Surrogate-model predictions

Cu hopping between interstitial positions in wurtzite BeO [No. 186] (q = +2) was studied in ML-predicted hybrid DFT (HSE06), where its migration barrier equals 0.93 eV.

Within ML-predicted DFT (r2SCAN), Be migration by the interstitial mechanism in ZnTe [F-43m] (zinc-blende, charge +2) is found to have a migration barrier of 0.57 eV.

Diffusion of the In_Si-V_Si complex in 3C-SiC [No. 216] (q = -2) was studied in ML-DFT (r2SCAN), where its migration barrier equals 3.87 eV.

Within ML-DFT (r2SCAN), diffusion of the Sb_Ge-V_Ge complex in diamond-cubic Ge [No. 227] (q = -1) is found to have a migration barrier of 0.97 eV.

Co migration by the interstitial mechanism in ZrO2 [P21/c] (monoclinic, charge +3) was studied in ML-estimated DFT (r2SCAN), where its migration barrier equals 3.41 eV.